Machine-learning estimates, not calculations

ML-predicted r²SCAN gives diffusion of the Re_{Ti}-Vac_{Ti} complex in cubic titanium carbide in Fm-3m, cubic (rock-salt) a migration barrier of 4.71 eV.

surrogate HSE06 gives interstitial calcium (Ca_{i}) diffusion in cubic aluminum arsenide in F-43m, cubic (zinc-blende, q = +2) a migration barrier of 1.57 eV.

estimated r²SCAN gives interstitial vanadium diffusion in hexagonal silicon nitride in P6_3/m, hexagonal (β-phase, q = 0) a migration barrier of 0.7 eV.

ML-r²SCAN predicts that Be migration by the vacancy mechanism in Si in Fd-3m (diamond-cubic, on Si's site, paired with a vacancy of Si, charge +2) has a migration barrier of 1.47 eV.

ML-predicted HSE06 gives interstitial beryllium (Be_{i}) diffusion in cubic zinc selenide in F-43m, cubic (zinc-blende, q = +2) a migration barrier of 0.75 eV.

estimated r²SCAN gives interstitial carbon (C_{i}) diffusion in cubic indium(III) oxide in Ia-3, cubic (bixbyite, q = +4) a migration barrier of 1.76 eV.

surrogate HSE06 gives interstitial vanadium diffusion in cubic copper(I) oxide in Pn-3m, cubic (cuprite, q = +1) a migration barrier of 0.75 eV.

ML-predicted r²SCAN predicts that diffusion of the Sr_{Ge}-Vac_{Ge} complex in tetragonal germania in P4_2/mnm, tetragonal (rutile, q = -6) has a migration barrier of 2.61 eV.

ML-HSE06 gives Br migration by the vacancy mechanism in Y3Al5O12 in Ia-3d (garnet, on O's site, paired with a vacancy of O, charge +3) a migration barrier of 2.02 eV.

ML-predicted r²SCAN gives diffusion of the Ca_{Ti}-Vac_{Ti} complex in tetragonal titanium dioxide in P4_2/mnm, tetragonal (rutile, q = -6) a migration barrier of 1.86 eV.

ML-predicted r²SCAN predicts that interstitial arsenic (As_{i}) diffusion in cubic gallium phosphide in F-43m, cubic (zinc-blende, q = +3) has a migration barrier of 1.47 eV.

estimated HSE06 predicts that interstitial sulfur (S_{i}) diffusion in hexagonal gallium nitride in P6_3mc, hexagonal (wurtzite, q = +2) has a migration barrier of 1.4 eV.

ML-predicted HSE06 gives diffusion of the La_{Be}-Vac_{Be} complex in hexagonal beryllium oxide in P6_3mc, hexagonal (wurtzite, q = -1) a migration barrier of 2.62 eV.

estimated r²SCAN predicts that interstitial chromium (Cr_{i}) diffusion in cubic cadmium telluride in F-43m, cubic (zinc-blende, q = +1) has a migration barrier of 0.55 eV.

ML-r²SCAN predicts that diffusion of the Fe_{Ta}-Vac_{Ta} complex in hexagonal tantalum nitride in P-6m2, hexagonal (WC-type) has a migration barrier of 3.08 eV.

ML-estimated r²SCAN gives diffusion of the In_{Ni}-Vac_{Ni} complex in orthorhombic nickel monosilicide in Pnma, orthorhombic (orthorhombic) a migration barrier of 2.51 eV.

estimated HSE06 predicts that Fe migration by the interstitial mechanism in SnO2 in P42/mnm (rutile, charge +1) has a migration barrier of 0.27 eV.

ML-estimated HSE06 gives interstitial indium (In_{i}) diffusion in monoclinic hafnia in P2_1/c, monoclinic (monoclinic, q = +3) a migration barrier of 2.53 eV.

estimated r²SCAN predicts that interstitial palladium (Pd_{i}) diffusion in monoclinic gallium(III) oxide in C2/m, monoclinic (β-phase, q = +2) has a migration barrier of 0.78 eV.

ML-predicted r²SCAN gives Co migration by the interstitial mechanism in SiC in F-43m (3C, charge +3) a migration barrier of 3.44 eV.

ML-predicted r²SCAN predicts that interstitial vanadium diffusion in cubic calcium fluoride in Fm-3m, cubic (fluorite-type, q = +3) has a migration barrier of 2.28 eV.

ML-predicted r²SCAN gives interstitial ruthenium (Ru_{i}) diffusion in hexagonal boron nitride in P6_3/mmc, hexagonal (hexagonal, q = +1) a migration barrier of 0.5 eV.

ML-r²SCAN gives interstitial helium (He_{i}) diffusion in tetragonal zirconium dioxide in P4_2/nmc, tetragonal (tetragonal, q = 0) a migration barrier of 1.22 eV.

surrogate r²SCAN predicts that diffusion of the Si_{O}-Vac_{O} complex in monoclinic aluminum oxide in C2/m, monoclinic (θ-phase, q = -2) has a migration barrier of 4.25 eV.

ML-predicted r²SCAN gives diffusion of the Na_{Y}-Vac_{Y} complex in cubic yttria in Ia-3, cubic (bixbyite, q = -5) a migration barrier of 2.4 eV.

estimated r²SCAN gives interstitial phosphorus (P_{i}) diffusion in cubic magnesium oxide in Fm-3m, cubic (rock-salt, q = +1) a migration barrier of 1.24 eV.

surrogate r²SCAN predicts that As migration by the interstitial mechanism in AlN in P63mc (wurtzite, charge +1) has a migration barrier of 1.33 eV.

ML-r²SCAN predicts that interstitial fluorine (F_{i}) diffusion in cubic scandia in Ia-3, cubic (bixbyite, q = +1) has a migration barrier of 2.28 eV.

ML-estimated HSE06 predicts that interstitial hydrogen (H_{i}) diffusion in cubic indium phosphide in F-43m, cubic (zinc-blende, q = -1) has a migration barrier of 1.12 eV.

ML-estimated r²SCAN gives S migration by the vacancy mechanism in ZnTe in F-43m (zinc-blende, on Te's site, paired with a vacancy of Te, charge 0) a migration barrier of 1.92 eV.

surrogate r²SCAN gives Pd migration by the vacancy mechanism in Rh in Fm-3m (fcc, on Rh's site, paired with a vacancy of Rh) a migration barrier of 1.8 eV.

ML-predicted r²SCAN predicts that B migration by the interstitial mechanism in YF3 in Pnma (orthorhombic, charge -1) has a migration barrier of 1.03 eV.